# Surrogate-model predictions for known or invented materials (not simulated directly)

According to ML-HSE06+SOC, Si0.0625Ge0.9375/Si on Ge0.875Sn0.125(001) (remark: this method failed a lab check) has an electron barrier from the first layer into the second of -0.68 eV. According to ML-HSE06+SOC, the Zn0.5Mg0.5S0.5Se0.25Te0.25/In0.5Al0.3125Ga0.1875P interface on GaAs(001) (remark: this method failed a lab check) has an electron barrier from the first layer into the second of -0.02 eV. At the ML-HSE06+SOC level, the zinc telluride/Zn0.9375Cd0.0625Te interface on In0.625Al0.375As(001) (remark: this method failed a lab check) shows an electron barrier from the first layer into the second of -0.07 eV. According to ML-HSE06+SOC, the In0.1875Al0.125Ga0.6875As/In0.0625Al0.9375As0.6875P0.3125 interface on Si(001) (remark: this method failed a lab check) has an electron barrier from the first layer into the second of -0.13 eV. At the ML-HSE06+SOC level, the MgS0.25Te0.75/In0.1875Al0.8125As0.125Sb0.875 interface on MgS0.3125Te0.6875(001) (remark: this method failed a lab check) shows an electron barrier from the first layer into the second of -0.05 eV. According to ML-HSE06+SOC, the In0.4375Al0.5625As0.375Sb0.625/InAs0.25P0.5625Sb0.1875 interface on InP(001) (remark: this method failed a lab check) has an electron barrier from the first layer into the second of -0.77 eV. According to ML-HSE06+SOC, Al0.4375Ga0.5625As0.625P0.375/In0.5625Al0.4375P on GaAs(001) (remark: this method failed a lab check) has an electron barrier from the first layer into the second of -0.02 eV. At the ML-HSE06+SOC level, the InAs0.8125Sb0.1875/In0.25Al0.75Sb interface on InP(001) (remark: this method failed a lab check) shows an electron barrier from the first layer into the second of 0.97 eV. According to ML-HSE06+SOC, Al0.0625Ga0.9375As0.5625Sb0.4375/In0.25Ga0.75As on In0.25Al0.75As(001) (remark: this method failed a lab check) has an electron barrier from the first layer into the second of -0.43 eV. At the ML-HSE06+SOC level, the InAs0.25P0.75/In0.0625Al0.375Ga0.5625As interface on GaSb(001) (remark: this method failed a lab check) shows an electron barrier from the first layer into the second of 0.20 eV. At the ML-HSE06+SOC level, the Al0.375Ga0.625P0.5Sb0.5/aluminum arsenide interface on GaAs(110) (remark: this method failed a lab check) shows an electron barrier from the first layer into the second of 0.00 eV. At the ML-HSE06+SOC level, the Si0.125Ge0.875/In0.125Al0.875As interface on InAs(001) (remark: this method failed a lab check) shows an electron barrier from the first layer into the second of 0.63 eV. At the ML-HSE06+SOC level, the In0.125Ga0.875P/Al0.6875Ga0.3125P interface on GaAs(001) (remark: this method failed a lab check) shows an electron barrier from the first layer into the second of -0.30 eV. At the ML-HSE06+SOC level, the In0.75Al0.25As/GaAs0.0625Sb0.9375 interface on Al0.5625Ga0.4375Sb(001) (remark: this method failed a lab check) shows an electron barrier from the first layer into the second of 0.46 eV. According to ML-HSE06+SOC, the In0.5Ga0.5As/In0.5625Al0.0625Ga0.375As0.5625P0.4375 interface on InP(001) (remark: this method failed a lab check) has an electron barrier from the first layer into the second of 0.22 eV. According to ML-HSE06+SOC, Al0.5Ga0.5Sb/In0.1875Ga0.8125Sb on In0.9375Al0.0625As(001) (remark: this method failed a lab check) has an electron barrier from the first layer into the second of -0.43 eV.